formula  space group  case  method  remark  result
MgGa2As3  Cc  native gallium interstitial (Ga_i)  ML-r2SCAN+rVV10 with HSE06 band edges  further charges may be stable  transition level above valence band (+1/0) 1.09 eV
ThScAl  P4mm  -  ML-DFT-r2SCAN  -  plasma frequency 3.28 eV
P42/mbc SeO2(100) on Fm-3m CaSe(100)  -  -  ML-r2SCAN+rVV10  this method failed a lab check  work of separation 0.31 J/m²
Co2FeSi  Fm-3m  (111) surface  ML-RPBE  -  adsorption energy of O by RPBE -0.34 eV
Fm-3m TiN(100) on Cmce LaOS(110), fit 3  -  -  ML-r2SCAN+rVV10 with HSE06 band edges  this method failed a lab check  electron barrier 1.15 eV
Cs12MnIr3F28  Immm  (11-1) surface  ML-DFT-r2SCAN  -  surface energy 0.21 J/m2
TbN12  Fm-3m  -  ML-r2SCAN, quasi-harmonic to first order  -  mean linear thermal expansion at 300 K by r2SCAN 18.8 10⁻⁶/K
CsLi3V4F24  P42/m  at 300 K  ML-r2SCAN+U  -  isotopically pure lattice thermal conductivity 0.65 W/(m K)
Th2U4H6SO2  P4/nmm  -  ML-r2SCAN+rVV10  -  shear modulus 48.7 GPa
B3As2P  Cmc21  interstitial H  an ML model of the study of a defect (r2SCAN, against HSE06's band edges)  further charges may be stable  defect's formation energy in mid-gap, under the growth that favours it 2.87 eV
Nb3BAg2  P4/mmm  -  ML-DFT-r2SCAN  -  bulk modulus 157 GPa
C12H14IN6O2S  P-1  -  ML-r2SCAN+rVV10  -  formation energy -0.07 eV/atom